Estimates, from a fitted model

For each compound: ML-estimated lowest direct gap [eV]; ML-estimated volume per atom [Å³]; ML-estimated bandgap [eV]; ML-estimated Debye temperature Θ_D [K]
Sr₃Zn₄SbBr₂N₃, 1.82 20.8 1.43 262
Na₆Ag₄TeS₇, 2.11 22.3 1.79 212
triclinic K₂P₂PbO₇ (P1̄, No. 2), 5.30 15.25 4.52 300
tetragonal ZnSiAsP (I4̄2d, No. 122), 1.93 20.1 1.95 393
PdS₃, 1.67 20.0 1.39 237
Si₀.₀₂₆Ge₀.₄₈₃C₀.₄₈₃Sn₀.₀₀₈, 3.23 12.40 2.39 703
Sn₀.₉Te₀.₁Cl₂, 3.60 27.6 3.32 160
Na₂YbMgSn, 0.29 28.6 0.24 214